Estimates for ideal, clean interfaces

* MAX-phase Ti2GaN(0001) with a tetragonal Zr2Ni(211) overlayer: ML-estimated r2SCAN+rVV10 work of separation per unit area 4.1 J/m^2
* L12 Ni3Si(110) with a rutile-type RuO2(110) overlayer: ML-estimated r2SCAN+rVV10 work of separation per unit area 2.7 J/m^2
* CdI2-type PdTe2(0001) with a tetragonal MoO2(001) overlayer: ML-estimated r2SCAN+rVV10 work of separation per unit area 1 J/m^2
* tetragonal Si3Ge(110) [diamond structure (100)] with a cubic CoGa(110) overlayer: ML-estimated r2SCAN+rVV10 (remark: this method failed a lab check: work of separation) work of separation per unit area 2.6 J/m^2
* hexagonal MoN(10-10) with a CsCl-type YbPd(111) overlayer: ML-estimated r2SCAN+rVV10 work of separation per unit area 2.7 J/m^2
* orthorhombic Ti6Ge5(010) with a cubic LaNi2(100) overlayer: ML-estimated r2SCAN+rVV10 work of separation per unit area 2.8 J/m^2
* cubic NaCl(110) with a tetragonal TiSb2(110) overlayer: ML-estimated r2SCAN+rVV10 (remark: this method failed a lab check: work of separation) work of separation per unit area 0.4 J/m^2
* rhombohedral Ga2O3(01-12) with a brownmillerite Ca2Al2O5(010) overlayer: ML-estimated r2SCAN+rVV10 work of separation per unit area 2 J/m^2
* Pm-3m TlCl(110) on P4/nmm AgLaOS(001): ML-estimated r2SCAN+rVV10 work of separation per unit area 0.8 J/m^2
* P-6m2 MoP(0001) on P4/mmm CuAu(110): ML-estimated r2SCAN+rVV10 work of separation per unit area 3.8 J/m^2
* body-centered cubic Li(110) with a cubic ZrMo2(110) overlayer: ML-estimated r2SCAN+rVV10 work of separation per unit area 2.1 J/m^2
* P63/mmc MoS2(0001) on Fm-3m RbH(100): ML-estimated r2SCAN+rVV10 work of separation per unit area 0.3 J/m^2
* orthorhombic IrSi(011) with a face-centered cubic Rh(100) overlayer: ML-estimated r2SCAN+rVV10 work of separation per unit area 4.2 J/m^2
* body-centered cubic Li(100) with a tetragonal Nb5Si3(100) overlayer: ML-estimated r2SCAN+rVV10 work of separation per unit area 2.1 J/m^2
* cubic GaN(111)A with a hexagonal NbSi2(0001) overlayer: ML-estimated r2SCAN+rVV10 (remark: this method failed a lab check: work of separation) work of separation per unit area 3.8 J/m^2
* NaCl-type LiI(110) with a monoclinic BaBiO3(111) overlayer: ML-estimated r2SCAN+rVV10 work of separation per unit area 0.7 J/m^2